{"compound": "Eu5Ge3", "space_group": "I4/mcm", "method": "ML-r2SCAN meta-GGA", "B_0 [GPa]": 39}
{"compound": "a-SiO₂/Sb₃Sr interface", "method": "ML-r2SCAN meta-GGA", "remark": "a learned potential made the glass; this method failed a lab check", "metal gate effective work function [eV]": 3.3}
{"compound": "Ba3Be2Ge2As6", "space_group": "C2/m", "method": "ML-r²SCAN+rVV10", "electron band mass [m₀]": 0.4}
{"compound": "amorphous In46Ga42W12 oxide", "method": "ML-r²SCAN+rVV10", "remark": "a learned potential made the glass", "mass density ρ_m [g/cm3]": 6.3}
{"compound": "orthorhombic antiperovskite Sr₃SiO", "system": "La atom occupying a Sr lattice site (LaSr)", "method": "ML-HSE06 hybrid DFT", "remark": "further charges may be stable", "transition level ε(+/0) measured from the VBM [eV]": 0.7}
{"compound": "Mg₈Ag₇Bi", "space_group": "P4/mmm, #123", "system": "(100) slab", "method": "ML-r2SCAN meta-GGA", "surface formation energy [J m-2]": 0.8}
{"compound": "NiAl(110)/MoO₂(100) stack", "method": "ML-r²SCAN+rVV10", "remark": "this method failed a lab check", "work of separation [J m-2]": 1.6}
{"compound": "a-HfSiO₄/HfZr interface", "method": "ML-r2SCAN meta-GGA", "remark": "a learned potential made the glass", "unrelaxed W_sep [J m-2]": 2.9}
{"compound": "Hf₄NbRe₃", "space_group": "P-1, #2", "system": "(001) slab", "method": "ML-RPBE", "RPBE adsorption energy of OH [eV]": -2.0}
{"compound": "Zn₂P₂O₇", "space_group": "Fd-3m, #227", "method": "ML-HSE06 hybrid DFT", "optical permittivity ε_opt": 3.4}
{"compound": "In0.125Ga0.875As0.125Sb0.875/In0.6875Al0.3125As0.875P0.125 on InP(001)", "method": "ML-HSE06 + spin-orbit coupling", "remark": "this method failed a lab check", "conduction-band offset (In₀.₆₈₇₅Al₀.₃₁₂₅As₀.₈₇₅P₀.₁₂₅ minus In₀.₁₂₅Ga₀.₈₇₅As₀.₁₂₅Sb₀.₈₇₅) [eV]": -0.4}
{"compound": "Y₃CoS₆", "space_group": "Cmc2₁, #36", "method": "ML-r²SCAN+U", "hole eff. mass [m₀]": 2.5}
{"compound": "Al₀.₈₁₂₅Ga₀.₁₈₇₅As/Si₀.₈₄₃₇₅Ge₀.₁₅₆₂₅, strained to MgS (001)", "method": "ML-HSE06 + spin-orbit coupling", "remark": "this method failed a lab check", "valence-band offset (Al₀.₈₁₂₅Ga₀.₁₈₇₅As minus Si₀.₈₄₃₇₅Ge₀.₁₅₆₂₅) [eV]": -0.4}
{"compound": "Mg₂SnSiP₄", "space_group": "I-4, #82", "method": "ML-HSE06 hybrid DFT", "optical permittivity ε_opt": 7.7}
{"compound": "Ru4V4Re2O25", "space_group": "P-1", "method": "ML-r²SCAN+rVV10", "shear modulus μ [GPa]": 34}
{"compound": "KCuZrSeS₂", "space_group": "Cmcm, #63", "method": "ML-r²SCAN+rVV10", "direction-averaged coefficient of linear thermal expansion (CLTE) at 300 K [×10⁻⁶ K⁻¹]": 20}
{"compound": "Cs3ScBi2", "space_group": "Ibam", "system": "temperature: 300", "method": "ML-r²SCAN+rVV10", "mean κ_lat at 300 K with no phonon–isotope scattering (r2SCAN phonon BTE) [W/(m·K)]": 0.5}
{"compound": "SnGeTe₂", "space_group": "Pmc2₁, #26", "method": "ML-HSE06 with spin-orbit coupling", "predicted band gap [eV]": 0.4}
{"compound": "K₂BaIr₄O₁₂", "space_group": "R-3, #148", "method": "ML-r²SCAN+rVV10", "formation energy [eV/atom]": -1.3}
{"compound": "Ta₂AsPO₁₀", "space_group": "Cc, #9", "method": "ML-r²SCAN+U", "formation energy [eV/atom]": -2.5}
{"compound": "a-HfO₂/In₃Al interface", "method": "ML-r2SCAN meta-GGA", "remark": "a learned potential made the glass", "unrelaxed W_sep [J m-2]": 1.0}
{"compound": "MgPdZn₃", "space_group": "P2₁/m, #11", "system": "(001) slab", "method": "ML-RPBE", "RPBE-calculated nitrogen adsorption energy ΔE_N* [eV]": 0.8}
{"compound": "glassy HfO₂-Bi₂O₃-SiO₂-Al₂O₃ (molar ratio 48.1:16.5:25.3:10.1)", "method": "ML-r²SCAN+rVV10", "remark": "a learned potential made the glass", "mass density ρ_m [g/cm3]": 7.1}
{"compound": "I-42d CdSnAs₂(100)/P6₃/mmc MoTe₂(0001) heterojunction", "method": "ML-r²SCAN+rVV10 with HSE06 band edges", "valence-band offset (CdSnAs₂ minus MoTe₂) [eV]": 0.5}
{"compound": "glassy Al₀.₅₇Si₀.₄₃O₀.₂₄N₀.₉₈", "method": "ML-r2SCAN meta-GGA", "remark": "a learned potential made the glass", "ε(0)": 10}
{"compound": "FeRuO₄", "space_group": "I4₁md, #109", "system": "300 K", "method": "ML-r²SCAN+U", "phonon thermal conductivity of the isotopically pure crystal [W/(m·K)]": 15}
{"compound": "amorphous In52Sb33Zr15 oxide", "method": "ML-r²SCAN+rVV10", "remark": "a learned potential made the glass", "mass density ρ_m [g/cm3]": 6.3}
{"compound": "ReAg4PbCl6F6", "space_group": "P21/c", "method": "ML-r²SCAN+rVV10", "hole eff. mass [m₀]": 5}
{"compound": "ZrSi₂S₆", "space_group": "P2₁/c, #14", "system": "S-on-Si antisite defect (SSi)", "method": "ML-r²SCAN with HSE06 band edges", "remark": "further charges may be stable", "transition level ε(0/-) measured from the VBM [eV]": 1.7}
{"compound": "BaYSi4N7", "space_group": "P63mc", "method": "ML-r2SCAN meta-GGA", "B_0 [GPa]": 188}
{"compound": "a-Be₀.₆Ga₀.₄O₁.₂ in contact with GaSb", "method": "ML-r²SCAN with hybrid band edges", "remark": "a learned potential made the glass; this method failed a lab check", "conduction band offset (CBO, Be₀.₆Ga₀.₄O₁.₂ minus GaSb) [eV]": 1.6}
{"compound": "a-HfO₂/crystalline Ti₃AlC₄ interface", "method": "ML-r2SCAN meta-GGA", "remark": "a learned potential made the glass", "unrelaxed W_sep [J m-2]": 3.6}